Estimated by a model fitted to DFT

With ML-estimated r²SCAN+rVV10, we obtain for Cmcm Sr3Sn2O7(100) on P-3m1 SrMg2Sb2(0001) a work of separation of 1.23 J/m².
Calculations on ZnTe(110) (F4̄3m) grown on CuCrO₂(11̄02) (R3̄m) with ML-estimated r²SCAN+rVV10 yield a work of separation of 0.76 J/m².